Machine-learning estimates, not calculations

Crystal, Space group, Case, Theory, Remark, Result
4H-SiC, -, nearest-neighbor pair of a F atom at an interstitial site and an Al_Si substitution, surrogate HSE06, -, complex binding energy for total charge 0 1.04 eV
β-Si3N4, P63/m, 1NN complex of an interstitial N atom with Ga on the Si sublattice, surrogate HSE06, -, neutral complex dissociation energy 2.11 eV
zinc-blende GaAs, -, Ga vacancy beside Y in place of one Ga atom, estimated HSE06, -, binding energy for Y_Ga(0) + v_Ga(-2) → Y_Ga–v_Ga(-2) 0.34 eV
zinc-blende ZnS, -, nearest-neighbor pair of niobium in place of one zinc atom and calcium at a zinc site, ML-predicted HSE06, -, defect-pair binding energy for Ca_Zn(0) + Nb_Zn(0) → Ca_Zn–Nb_Zn(0) 0.12 eV
"Hf0.5Zr0.5O2 in hafnia's polar orthorhombic form, with Hf and Zr in alternate (001) planes", -, complex of substitutional Na on the Hf sublattice and a V_O vacancy, ML-estimated HSE06, -, neutral complex dissociation energy 6.55 eV
Y2O3, -, "W on interstitial sites in charge state +1, bixbyite", ML-predicted HSE06, -, migration barrier 2.06 eV
zinc-blende GaSb, -, As on Ga's site next to Mg on Ga's site, ML-predicted HSE06, shallow levels aren't counted, 0/-1 ionization level above the VBM 0.59 eV
"In0.5Ga0.5As, with In and Ga in alternate (001) planes (the real alloy is mostly random)", -, nearest-neighbor pair of Lu in place of one In atom and Al replacing an In atom, ML-HSE06, -, binding energy at E_F = the conduction band's bottom -0.03 eV